Surrogate-model predictions

ML-predicted HSE06 predicts that Na at an interstitial site paired with a single Mg atom replacing Si at nearest-neighbour distance in 4H-SiC in P63mc (remark: shallow levels aren't counted) has a +1/0 charge-state transition energy above the VBM of 0.28 eV. ML-HSE06 gives a nearest-neighbor pair of substitutional In on the Hf sublattice and a Be_Hf substitution in monoclinic HfO2 (remark: shallow levels aren't counted) a +1/0 level relative to the VBM of 0.64 eV.